Neural-network predictions for possibly hypothetical materials.

With ML-r2SCAN meta-GGA, we obtain for La4Y6InSn3 (I4/mmm) an E_f of -0.61 eV/atom.
With ML-HSE06 hybrid DFT, we obtain for trigonal Y2Sn2Te5 (P-3m1, trigonal) an E_f of -1.02 eV/atom.
With ML-r2SCAN meta-GGA, we obtain for tetragonal BaNa3Ga9Au8 (I4mm, tetragonal) an E_f of -0.38 eV/atom.
Calculations on monoclinic Zr5TaN6 (C2/m, monoclinic) with ML-r2SCAN meta-GGA yield an E_f of -1.79 eV/atom.
With ML-r2SCAN meta-GGA, we obtain for ZrNi15Zn4 (P4/mmm) an E_f of -0.17 eV/atom.
Calculations on AcCo4O8 (C2/m) with ML-r2SCAN+U yield an E_f of -1.65 eV/atom.
With ML-r2SCAN meta-GGA, we obtain for Na5CaH7 (Cmcm) an E_f of -0.33 eV/atom.
Calculations on tetragonal Sc10TlSe11 (I4/mmm, tetragonal) with ML-r2SCAN meta-GGA yield an E_f of -1.77 eV/atom.
With ML-r2SCAN meta-GGA, we obtain for orthorhombic NiCu2Au (Pmmm, orthorhombic) an E_f of 0.03 eV/atom.
With ML-r2SCAN meta-GGA, we obtain for PdMo2O6 (Pnnm) an E_f of -1.69 eV/atom.
Calculations on Na2Ca3PaSe6 (C2/m) with ML-r2SCAN meta-GGA yield an E_f of -1.95 eV/atom.
With ML-r2SCAN meta-GGA, we obtain for Hf15Zr5N14O (Pm) an E_f of -1.77 eV/atom.
With ML-r2SCAN meta-GGA, we obtain for Zr5Sc35Ag16Pb16 (Cmce) an E_f of -0.42 eV/atom.
With ML-r2SCAN meta-GGA, we obtain for monoclinic RhRu2Zn (C2/m, monoclinic) an E_f of -0.05 eV/atom.
Calculations on Ba6Zn6Fe8Sb12Ir9Pd3 (Fmm2) with ML-r2SCAN meta-GGA yield an E_f of -0.45 eV/atom.
With ML-r2SCAN+rVV10, we obtain for monoclinic KLaI4 (P2/m, monoclinic) an E_f of -1.69 eV/atom.